ML estimates for real and hypothetical materials.

With ML-r2SCAN+rVV10 with HSE06 band edges, we obtain for a film of zinc-blende ZnTe(111)B on rhombohedral Al2O3(0001) a valence band step from the substrate to the film of 2.10 eV.
With ML-r2SCAN+rVV10 with HSE06 band edges, we obtain for C2/c Ta2O5(111) on Fm-3m GeTe(110), fit 2 a valence band step from the substrate to the film of -4.04 eV.